Surrogate-model predictions

Within estimated r²SCAN+rVV10, a CuSbS₂(001)/InAs(100) junction is found to have a work of separation (WoS) of 0.59 J m-2.

P63/m Ti3Se4(10-10) on P63/mmc Hf(0001) was studied in estimated r²SCAN+rVV10, where its work of separation (WoS) equals 2.32 J m-2.

a V₃B₂(201)/Pt₂Si(112) junction was studied in estimated r²SCAN+rVV10, where its work of separation (WoS) equals 4.09 J m-2.

the Li(110)/Ta₂Si(101) (CuAl2 structure) interface was studied in estimated r²SCAN+rVV10 (remark: this method has passed no lab check, and failed one on pairs that react), where its interfacial cleavage energy equals 2 J m-2.

a Ta₅B₆(010)/CoB(110) junction was studied in estimated r²SCAN+rVV10, where its work of separation (WoS) equals 4.93 J m-2.

Within estimated r²SCAN+rVV10, I4/mcm Hf2Si(101) on Fm-3m Au(111) is found to have a work of separation (WoS) of 3.44 J m-2.

the La(001)/BaWO₄(001) (scheelite structure) interface was studied in estimated r²SCAN+rVV10 (remark: this method failed a lab check: a work of adhesion's change between two substrates), where its interfacial cleavage energy equals 0.86 J m-2.

an YbIn(110)/HgIn(11-20) junction was studied in estimated r²SCAN+rVV10, where its work of separation (WoS) equals 1.66 J m-2.

Fd-3m LaMg2(111) on P-3m1 TiSe2(0001) was studied in estimated r²SCAN+rVV10, where its work of separation (WoS) equals 1.99 J m-2.

a Ti₈C₅(01-12)/LiAlSi(100) junction was studied in estimated r²SCAN+rVV10 (remark: this method failed a lab check: work of separation), where its work of separation (WoS) equals 3.18 J m-2.

Within estimated r²SCAN+rVV10, a Pd₁₃Te₃(100)/InBr(010) junction (remark: this method failed a lab check: work of separation) is found to have a work of separation (WoS) of 1.43 J m-2.

Within estimated r²SCAN+rVV10, Fm-3m Rb2Te(111) on R-3m B(01-12) is found to have a work of separation (WoS) of 0.56 J m-2.

a CuAl₂(101)/ZrOS(110) junction was studied in estimated r²SCAN+rVV10 (remark: this method failed a lab check: work of separation), where its work of separation (WoS) equals 1.16 J m-2.

Within estimated r²SCAN+rVV10, Pbam Y4C5(010) on P63/mmc TlInS2(0001) (remark: this method failed a lab check: work of separation) is found to have a work of separation (WoS) of 1.54 J m-2.

Within estimated r²SCAN+rVV10, a MoB₂(10-14)/Sr₃As₄(010) junction (remark: this method failed a lab check: work of separation) is found to have a work of separation (WoS) of 1.75 J m-2.

Within estimated r²SCAN+rVV10, a MgGeP₂(110)/K₂O(110) junction is found to have a work of separation (WoS) of 0.94 J m-2.

Within estimated r²SCAN+rVV10, Pm-3m TiRu(111) on Fm-3m LaMg3(110) is found to have a work of separation (WoS) of 3.32 J m-2.

Within estimated r²SCAN+rVV10, Ca(111) on Y-ended YB2(0001) (aluminium diboride structure) (remark: this method has passed no lab check, and failed one on pairs that react) is found to have an interfacial cleavage energy of 1.34 J m-2.

R-3 Pd20Te7(01-12) on Cmcm BaZnOS(010) was studied in estimated r²SCAN+rVV10 (remark: this method failed a lab check: work of separation), where its work of separation (WoS) equals 0.85 J m-2.

Within estimated r²SCAN+rVV10, a WB(112)/MgV₂O₆(001) junction (remark: this method failed a lab check: work of separation) is found to have a work of separation (WoS) of 1.08 J m-2.

Within estimated r²SCAN+rVV10, a TiRu(111)/TlInS₂(10-10) junction (remark: this method failed a lab check: work of separation) is found to have a work of separation (WoS) of 2.5 J m-2.

Within estimated r²SCAN+rVV10, a Zr(0001)/Cu₂SnTe₃(010) junction is found to have a work of separation (WoS) of 2.3 J m-2.

a W₂C(101)/Ca(111) junction was studied in estimated r²SCAN+rVV10, where its work of separation (WoS) equals 2.66 J m-2.

Within estimated r²SCAN+rVV10, a NbRh₃(111)/Mo₂C(010) junction is found to have a work of separation (WoS) of 4.88 J m-2.

a Zr₂Se(100)/MoO₃(100) junction was studied in estimated r²SCAN+rVV10 (remark: this method failed a lab check: work of separation), where its work of separation (WoS) equals 1.69 J m-2.

Fddd TiGe2(001) on P63/mmc Ti2GaC(0001) was studied in estimated r²SCAN+rVV10, where its work of separation (WoS) equals 4.13 J m-2.

R-3m SrSn2As2(0001) on P3121 Te(10-10) was studied in estimated r²SCAN+rVV10 (remark: this method failed a lab check: work of separation), where its work of separation (WoS) equals 0.31 J m-2.

Within estimated r²SCAN+rVV10, a HfTe₂(0001)/Nb₂AlC(0001) junction is found to have a work of separation (WoS) of 1.69 J m-2.

a PrB₆(111)/SrMg₂As₂(0001) junction was studied in estimated r²SCAN+rVV10 (remark: this method failed a lab check: work of separation), where its work of separation (WoS) equals 0.78 J m-2.

Im-3m V(110) on Pnma Pt3Ge2(001) was studied in estimated r²SCAN+rVV10, where its work of separation (WoS) equals 3.78 J m-2.

the Ca(111)/W-terminated WC(0001) (tungsten carbide structure) interface was studied in estimated r²SCAN+rVV10 (remark: this method has passed no lab check, and failed one on pairs that react), where its interfacial cleavage energy equals 2.27 J m-2.

Within estimated r²SCAN+rVV10, P4/nmm Ta2Se(001) on Fm-3m TiC(100) is found to have a work of separation (WoS) of 0.52 J m-2.